These calculated values have been blurred a little, so none is exact.

Going by approximate r2SCAN+rVV10, the work of separation for TiN(001) on Ti-ended Ti3SiC2(0001) (312 MAX structure) should be about 2.98 J/m².
If approximate dielectric-dependent hybrid+SOC is used for the PbSnO3/CaZrO3 interface, coherently strained to (001)-oriented SrSn0.5Ti0.5O3, the resulting hole barrier from the first layer into the second is 0.48 eV.
Density functional theory with approximate HSE06+SOC puts the electron barrier from the first layer into the second for the InAs1−xPx (x = 0.375)/In0.25Al0.75As0.625P0.375 interface, coherently strained to (001)-oriented InP at 0.65 eV.
For an interstitial oxygen atom neighboring germanium incorporated on the silicon sublattice in β-silicon nitride (remark: the host may rearrange around Ge_Si–O_i(-2)), the transition level below conduction band (0/-2) at the approximate hybrid DFT (HSE06) level of theory is about 3.81 eV.
Within the approximate DFT (r2SCAN) approximation, the transition level above valence band (0/-1) for sulfur incorporated on the oxygen sublattice neighboring sulfur incorporated on the oxygen sublattice in α-quartz silica (P3221) (remark: at or just beyond a band edge in HSE06) takes the value about 7.0 eV.
Modelling largely disordered BePt on amorphous HfO2 with 7 O/nm² between them (remark: a learned potential made the glass) with approximate DFT (r2SCAN), one finds that the unrelaxed work of separation is about 4.0 J/m².
When Al- or Ga-site Cd at the Al0.5Ga0.5As-on-GaAs(001) interface (1.56×10¹⁴ atoms/cm²) is treated with approximate DFT (r2SCAN), the energy relative to the main interface site (in place of Al, in the interior of Al0.5Ga0.5As) is about 0.1 eV.
Result for an interstitial hydrogen atom neighboring zirconium incorporated on the aluminum sublattice in alpha-alumina (R-3c), approximate hybrid DFT (HSE06) level, transition level above valence band (0/-1): 7.1 eV.
Within approximate hybrid DFT (HSE06), the binding energy (positive if they attract) (between neutral defects) for chlorine incorporated on the tellurium sublattice neighboring chlorine incorporated on the tellurium sublattice in sphalerite zinc telluride (remark: the host may rearrange around Cl_Te–Cl_Te(0)) comes to 1.6 eV.
Going by approximate r2SCAN+rVV10 with HSE06 band edges, the conduction offset (film less substrate) for a SiC2N4(110) (Pn-3m)/PbTiO3(110) (Pm-3m) stack should be 2.02 eV.
Within approximate DFT (r2SCAN), the valence band offset (Si0.5Ge0.5 less Si) for the Si0.5Ge0.5/Si(110) interface (remark: the alloy is an ordered stand-in) comes to about 0.4 eV.
This section concerns Nb on Hf's site next to a vacancy of O in monoclinic HfO2 (P21/c), whose binding energy (positive if they attract) (Nb_Hf(-1) + v_O(-1) → Nb_Hf–v_O(-2)) in approximate hybrid DFT (HSE06) is about 0.58 eV.
Going by approximate hybrid DFT (HSE06), the top of the highest hop in which the guest moves for vacancy-mediated germanium diffusion on the tin sublattice in tin dioxide (SnO2) (P42/mnm, rutile, 4- charge state) (remark: r2SCAN's barrier changed by -0.31 eV from the smaller supercell to the larger, so it may not be converged in the cell's size) should be 2.32 eV.
Property: segregation energy (from the interior of Si); system: C replacing Ge or Si at the interface between Ge and the Si(111) substrate (0.65×10¹⁴ atoms/cm²); approximate DFT (r2SCAN) value: -0.05 eV.
Method: approximate PBE0; property: binding energy (positive if they attract) (Hf_Al(+1) + Zr_Al(0) → Hf_Al–Zr_Al(+1)); structure: Hf on Al's site next to Zr on Al's site in wurtzite AlN (P63mc); value: 0.45 eV.
